Machine-learning estimates, not calculations

| Compound | System | Functional | Result |
|---|---|---|---|
| monoclinic HfO2 | Lu_Hf-Te_O pair | ML-predicted HSE06 | binding energy associated with Lu_Hf(-1) + Te_O(0) → Lu_Hf–Te_O(-1) 0.3 eV |
| rhombohedral LaAlO3 | single Ba atom replacing Al directly beside the Ag-on-Al substitution | surrogate HSE06 | binding energy of the +2 complex 0.55 eV |